Learned estimates of DFT results for materials that may not exist.

Calculations on ZnCu₂Y (Fm3̄m) with ML-r2SCAN yield a plasma energy ħω_p of 5.70 eV.
With ML-r2SCAN+rVV10, we obtain for single-layer BiOCl supported on Ti(112̄0) a work of adhesion W_adh for rigid separation of 4.32 J/m².
Calculations on melt-quenched amorphous Si₀.₆₆La₀.₃Ti₀.₀₄O₁.₈₅ with ML-r2SCAN (remark: a learned potential made the glass) yield an estimated E_g including tail states of 3.96 eV.
With ML-r2SCAN, we obtain for Ir₅FeNi₁₂ (Immm) a plasma energy ħω_p of 3.92 eV.
Calculations on melt-quenched amorphous Si₀.₆₈Y₀.₁₄Sr₀.₁Ti₀.₀₈O₁.₈₃ with ML-r2SCAN (remark: a learned potential made the glass) yield a formation energy of -3.11 eV/atom.
Calculations on LuZr3Sc3InN6 (Cm) with ML-r2SCAN yield an estimated band gap of 0.00 eV.
Calculations on the (110) surface of SrSiAs2 (I-42d) with ML-r2SCAN+rVV10 yield an ionization potential (IP) of 4.13 eV.
With ML-r2SCAN+rVV10, we obtain for ZnCo2Se4 (C2/m) a B_0 of 80 GPa.
With an ML model of the study of adsorption in HSE06 (starting from r2SCAN's structures), we obtain for the (10-1) surface of La7Tc6PdO20 (Cm) an adsorption energy E_ads of OH calculated with the HSE06 hybrid functional of -0.75 eV.
With ML-r2SCAN, we obtain for amorphous Zn56Ba24Fe11Ga9 oxide (remark: a learned potential made the glass) a dielectric constant κ (static) of 13.3.
Calculations on β-Al1.5In0.5O3/β-Al1.25Ga0.75O3 on β-Al0.25In0.5Ga1.25O3(−201) with an ML model of a dielectric-dependent hybrid+SOC (remark: this method failed a lab check) yield a valence-band offset (β-Al₁.₅In₀.₅O₃ minus β-Al₁.₂₅Ga₀.₇₅O₃) of 0.07 eV.
Calculations on CoV₂Hf (Pmn2₁) with ML-r2SCAN yield an E_form of -0.10 eV/atom.
With ML-r2SCAN, we obtain for crystalline LuWN2 on amorphous HfO2 (remark: a learned potential made the glass) a work of adhesion W_ad for rigid separation of 1.97 J/m².
Calculations on melt-quenched amorphous As₀.₃₂Sb₀.₃₅Se₀.₃₃ with ML-r2SCAN+rVV10 (remark: a learned potential made the glass) yield a mass density ρ_m of 5.30 g/cc.
With ML-r2SCAN+rVV10, we obtain for the P2₁/c ZrO₂(111̄)/F4̄3m ZnTe(110) interface (remark: this method failed a lab check) a work of interfacial separation of 0.42 J/m².
With ML-r2SCAN, we obtain for melt-quenched amorphous silicon magnesium yttrium oxynitride (Mg/(Si+Mg+Y) = 0.25, Y/(Si+Mg+Y) = 0.2, N/(N+O) = 0.12) (remark: a learned potential made the glass) a formation energy of -2.87 eV/atom.